Estimates for ideal, clean interfaces

{"compound": "Ta3N5(001) on a MgSc2S4(110) substrate", "method": "ML-r²SCAN+rVV10", "work of separation per unit area [J m⁻²]": 1.05}
{"compound": "RhSi(100) on a Nb3Si(100) substrate", "method": "ML-r²SCAN+rVV10", "work of separation per unit area [J m⁻²]": 3.7}
{"compound": "NbP(101) on a Sr2NI(0001) substrate", "method": "ML-r²SCAN+rVV10", "remark": "this method failed a lab check: work of separation", "work of separation per unit area [J m⁻²]": 0.22}
{"compound": "Fm-3m LaMg3(100) on C2/m Ni3Sn4(20-1)", "method": "ML-r²SCAN+rVV10", "work of separation per unit area [J m⁻²]": 2.37}
{"compound": "Ta3B2(100) on an AlNbO4(110) substrate", "method": "ML-r²SCAN+rVV10", "remark": "this method failed a lab check: work of separation", "work of separation per unit area [J m⁻²]": 2.43}
{"compound": "ScGe2(010) on a Zr3O(10-11) substrate", "method": "ML-r²SCAN+rVV10", "work of separation per unit area [J m⁻²]": 3.54}
{"compound": "HoTl(100) on an IrO2(100) substrate", "method": "ML-r²SCAN+rVV10", "work of separation per unit area [J m⁻²]": 5.62}
{"compound": "Mn2Au(103) on a BP(110) substrate", "method": "ML-r²SCAN+rVV10", "remark": "this method failed a lab check: work of separation", "work of separation per unit area [J m⁻²]": 2.38}